Approximate values from a learned model (not first-principles results):

Ni6Pd2Pt in P42/mnm
functional: ML-r²SCAN
formation energy from the elements: 0.01 eV/atom

LiSc7B8O4 in P-3m1
functional: ML-r²SCAN
formation energy from the elements: -1.85 eV/atom